Calculated results with some random noise added

Task: estimate the approximate HSE06 result for the Al_In-N_O pair in bixbyite In2O3 (remark: the host may rearrange around Al_In–N_O(+3)).
Answer: +3/+2 charge-state transition energy above the VBM 1.27 eV

Task: estimate the approximate HSE06 result for an extra F atom between lattice sites directly beside substitutional Al on the Hf site in monoclinic HfO2 (remark: Al_Hf–F_i(0) can rearrange into a lower defect; Al_Hf–F_i can rearrange into a lower defect; the host may rearrange around F_i(0); F_i can rearrange into a lower defect).
Answer: defect-pair binding energy for Al_Hf(0) + F_i(0) → Al_Hf–F_i(0) 1.91 eV

Task: estimate the approximate HSE06 result for the Mg_Al-N_O complex in rhombohedral LaAlO3.
Answer: pair binding energy for a Fermi level at the valence band's top 1.1 eV

Q: What does approximate HSE06 give for Hf occupying one Al site and a single Al vacancy side by side in α-Al2O3?
A: The transition level above valence band (-2/-3) is 8.6 eV.

Q: What does approximate HSE06 give for a vacancy on the Si sublattice as a nearest neighbour of the Sn_Si substitutional defect in diamond cubic Si (Fd-3m)?
A: The binding energy (positive if they attract) (Sn_Si(0) + v_Si(0) → Sn_Si–v_Si(0)) is 1.11 eV.

Task: estimate the approximate HSE06 result for a calcium vacancy in α-CaF2 (remark: the host may rearrange around v_Ca(0)).
Answer: ε(0/-1) − E_V 1.31 eV

Task: estimate the approximate HSE06 result for N occupying one S site next to the Mo monovacancy in 2H-MoS2 (P63/mmc) (remark: N_S–v_Mo can rearrange into a lower defect).
Answer: binding energy with the Fermi level at the valence band's top 1.08 eV

Q: What does approximate HSE06 give for substitutional F on the O sublattice next to Si substituting for Ge in alpha-quartz GeO2 (P3121)?
A: The binding energy for F_O(+1) + Si_Ge(0) → F_O–Si_Ge(+1) is 0.57 eV.

Q: What does approximate HSE06 give for a complex of tin at a silicon site and an oxygen atom at an interstitial site in α-quartz SiO2 (P3221)?
A: The binding energy (Fermi level at the conduction band's bottom) is -0.44 eV.

Task: estimate the approximate HSE06 result for a vacancy on the S sublattice and an empty W lattice site on neighbouring sites in 2H-WS2 (P63/mmc) (remark: a lower state of v_S–v_W(-1) may be missing).
Answer: transition level below conduction band (0/-1) 0.74 eV

Task: estimate the approximate HSE06 result for the nearest-neighbour pair of the N_O substitutional defect and substitutional N on the O site in HfSiO4 (I41/amd) (remark: the host may rearrange around N_O–N_O(+3)).
Answer: +3/+2 level relative to the VBM 1.27 eV

Q: What does approximate HSE06 give for the B_C-Be_C complex in diamond?
A: The -1/-2 level relative to the VBM is 4.28 eV.